These calculated values have been blurred a little, so none is exact

| formula | space group | case | method | ε(3+/2+) − Ev [eV] |
|---|---|---|---|---|
| monoclinic HfO2 | P21/c | C on O's site next to Lu on Hf's site | approximate HSE06 | 2.47 |